# Predictions of a model fitted to DFT

Ra₂CaWO₆ [No. 148] / ML-r2SCAN+SOC / SOC-induced spin-splitting parameter α (conduction band): 0.0000 eV Å
Ba3Hf2Ge3SeS9 [P-1] / ML-r2SCAN+SOC / SOC-induced spin-splitting parameter α (conduction band): 0.0000 eV Å
CsSnBrCl₂ [No. 147] / ML-r2SCAN+SOC / SOC-induced spin-splitting parameter α (conduction band): 0.0000 eV Å
Na3K5I8 [R-3m] / ML-r2SCAN+SOC / SOC-induced spin-splitting parameter α (conduction band): 0.0000 eV Å
Bi₂NbO₅F [No. 29] / ML-r2SCAN+SOC / SOC-induced spin-splitting parameter α (conduction band): 0.1782 eV Å
RbPbCuS₂ [No. 13] / ML-r2SCAN+SOC / SOC-induced spin-splitting parameter α (conduction band): 0.0000 eV Å
RaSrAlF₇ [No. 11] / ML-r2SCAN+SOC / SOC-induced spin-splitting parameter α (conduction band): 0.0000 eV Å
NaHoGeO4 [Pnma] / ML-r2SCAN+SOC / SOC-induced spin-splitting parameter α (conduction band): 0.0000 eV Å
NaScBaWO₆ [No. 4] / ML-r2SCAN+SOC / SOC-induced spin-splitting parameter α (conduction band): 0.1386 eV Å
ordered CaAl₀.₅Ga₀.₅F₅ [No. 14] / ML-r2SCAN+SOC / SOC-induced spin-splitting parameter α (conduction band): 0.0000 eV Å
BaSc₁₂O₁₉ [No. 194] / ML-r2SCAN+SOC / SOC-induced spin-splitting parameter α (conduction band): 0.0000 eV Å
K₃La₃ZrSe₈ [No. 166] / ML-r2SCAN+SOC / SOC-induced spin-splitting parameter α (conduction band): 0.0000 eV Å
La₃Te₂W₃Br₃O₁₆ [No. 14] / ML-r2SCAN+SOC / SOC-induced spin-splitting parameter α (conduction band): 0.0000 eV Å
Mo₃H₄N₄ [No. 2] / ML-r2SCAN+SOC / SOC-induced spin-splitting parameter α (conduction band): 0.0000 eV Å
BiSc₃O₆ [No. 216] / ML-r2SCAN+SOC / SOC-induced spin-splitting parameter α (conduction band): 0.3368 eV Å
AcWS4Cl [C2/m] / ML-r2SCAN+SOC / SOC-induced spin-splitting parameter α (conduction band): 0.0000 eV Å
FeAs2 [Pnnm] / ML-r2SCAN+SOC / SOC-induced spin-splitting parameter α (conduction band): 0.0000 eV Å
Cu₃ZnO₄ [No. 48] / ML-r2SCAN+SOC / SOC-induced spin-splitting parameter α (conduction band): 0.0000 eV Å
Sr₃Ga₂HfO₈ [No. 164] / ML-r2SCAN+SOC / SOC-induced spin-splitting parameter α (conduction band): 0.0000 eV Å
La₃RhS₆ [No. 148] / ML-r2SCAN+SOC / SOC-induced spin-splitting parameter α (conduction band): 0.0000 eV Å
Ca6TlGa3FeBi3O21 [Pnma] / ML-r2SCAN+SOC / SOC-induced spin-splitting parameter α (conduction band): 0.0000 eV Å
CsTl₉BiSb₃S₁₈ [No. 14] / ML-r2SCAN+SOC / SOC-induced spin-splitting parameter α (conduction band): 0.0000 eV Å
Pd(IO₃)₂ [No. 14] / ML-r2SCAN+SOC / SOC-induced spin-splitting parameter α (conduction band): 0.0000 eV Å
ordered K₁.₅Rb₀.₅TlH₃ [No. 15] / ML-r2SCAN+SOC / SOC-induced spin-splitting parameter α (conduction band): 0.0000 eV Å